Approximate values from a learned model for known or invented materials (not simulated directly).

tetragonal Cu2GaBS4 (space group I-4, no. 82), N replacing S | ML-DD-RSH-CAM (remark: further charges may be stable) | E(0/−1) - E_VBM: 1.08 eV
orthorhombic AcUPO2 (space group Cmcm, no. 63) | ML-r²SCAN | low-frequency dielectric constant: 24.0
TlRuO3 (space group R-3) | ML-r²SCAN (remark: without LO-TO splitting) | highest Γ-point phonon frequency: 625 cm⁻¹
rhombohedral Zn6CdZr(BO3)6 (11-26) (space group R-3, no. 148), from the bulk band edges | ML-r²SCAN | ionization potential: 7.28 eV
orthorhombic ordered Rb0.5Li0.5Br (space group Cmcm, no. 63) | ML-r2SCAN+rVV10 | electron band mass: 0.38 m0
Zn(0001) on a rock salt-type SrO(001) substrate | ML-r2SCAN+rVV10 with HSE06 band edges | Schottky barrier to the conduction band: 2.18 eV
KF (space group F-43m) | ML-r2SCAN+rVV10 | bulk modulus: 30.1 GPa
Ag (space group Fm-3m), dilute Rh solute | ML-r²SCAN | heat of solution ΔH_sol from the pure element: 0.75 eV
trigonal HfScCl2Ga2 (space group P-3m1, no. 164) | ML-r²SCAN | modulus of elasticity in shear: 16.6 GPa
SiO2-B2O3-ZrO2 glass (molar ratio 52.4:22:25.6) | ML-r2SCAN+rVV10 (remark: a learned potential made the glass) | ΔEf: -2.94 eV/atom
AgNbO3/KTaO3 on BiAl0.75Lu0.25O3(001) | an ML model of a dielectric-dependent hybrid + SOC (remark: this method failed a lab check) | CBM of KTaO3 relative to AgNbO3: 0.61 eV
rhombohedral LaGdCl6 (space group R3, no. 146) | ML-DD-r2SCANH with spin-orbit coupling | estimated energy gap: 7.88 eV
cubic ZnIn2Se2S2 (space group F-43m, no. 216), neutral S vacancy defect, sulfur-rich environment | ML-r²SCAN | E_f: 2.85 eV
Ba10Ca7Ge14TeO48 (space group Fm-3m) | ML-r²SCAN | estimated energy gap: 1.03 eV
trigonal CuScS2 (space group P3m1, no. 156), Mg replacing Cu | ML-HSE (remark: further charges may be stable) | E(+1/0) - E_VBM: 1.87 eV
PbSnO3/LaScO3 on GdScO3(001) | an ML model of a dielectric-dependent hybrid + SOC (remark: this method failed a lab check) | VBM of PbSnO3 relative to LaScO3: 0.51 eV
orthorhombic Mg2VN3 (space group Cmc2_1, no. 36), Al replacing Mg, at the chemical potential limit most favorable to the defect | ML-r2SCAN with HSE06 band edges (remark: further charges may be stable) | formation energy (EF = Eg/2): -0.18 eV
triclinic Cs4Ga2S5 (space group P-1, no. 2) | ML-r2SCAN+rVV10 | estimated energy gap: 3.23 eV
Zr3Au/AlGaN2(10-10) Schottky contact | ML-r2SCAN with HSE06 band edges (remark: this method failed a lab check) | Schottky barrier to the conduction band: 1.55 eV
monoclinic YSb3O6 (001) (space group P2_1/m, no. 11) | ML-r²SCAN | ionization potential: 5.60 eV
tetragonal zinc antimonate (space group P4_2/mnm, no. 136) | ML-r²SCAN (remark: without LO-TO splitting) | highest Γ-point phonon frequency: 793 cm⁻¹
amorphous Ge19Si4Se77 | ML-HSE (remark: a learned potential made the glass) | estimated bandgap energy with band tails omitted: 2.42 eV
orthorhombic Cd2ZnSe3 (space group Imm2, no. 44), F replacing Se | ML-HSE (remark: further charges may be stable) | E(+1/0) - E_VBM: 1.68 eV
amorphous As26Si24Al50 | ML-r2SCAN with HSE06's shift (remark: a learned potential made the glass; this method failed a lab check) | estimated Tauc-plot optical bandgap: 1.79 eV